Learned estimates of DFT results for real and hypothetical materials.

Task: estimate the ML-r2SCAN result for Ca12Al9Cu12Sn3Pd4 in C2.
Answer: transverse elastic wave velocity vt 2.73 km s⁻¹

Q: What does ML-r2SCAN give for Nb5Se2Te2 in C2/m?
A: The transverse elastic wave velocity vt is 2.55 km s⁻¹.

Task: estimate the ML-r2SCAN result for Zn2Ga2O5 in R3m.
Answer: transverse elastic wave velocity vt 3.04 km s⁻¹

Task: estimate the ML-r2SCAN result for Ba4Cu3PdO9 in Pm-3n.
Answer: transverse elastic wave velocity vt 2.91 km s⁻¹

Q: What does ML-r2SCAN give for AuCo2Zn in P4/mmm?
A: The transverse elastic wave velocity vt is 2.13 km s⁻¹.

Task: estimate the ML-r2SCAN+rVV10 result for Ta2GeTe in P-6m2.
Answer: transverse elastic wave velocity vt 2.49 km s⁻¹

Q: What does ML-r2SCAN give for TaVCo2 in P4/mmm?
A: The transverse elastic wave velocity vt is 2.99 km s⁻¹.

Task: estimate the ML-r2SCAN result for ZnNb3O7N in Cm.
Answer: transverse elastic wave velocity vt 3.10 km s⁻¹